Estimates from a network trained on simulations for possibly hypothetical materials:

Crystal  Symmetry  System  Method  Remark  Acceptor ionization energy (0/−) [eV]
Ge2TeSe  Pm  N on Se's site  ML-r²SCAN+rVV10 with HSE06 band edges  further charges may be stable  0.00
monoclinic BaSn₂O₃  C2/c, no. 15  Sb atom occupying a Sn lattice site  ML-r²SCAN with HSE06 band edges  further charges may be stable  1.46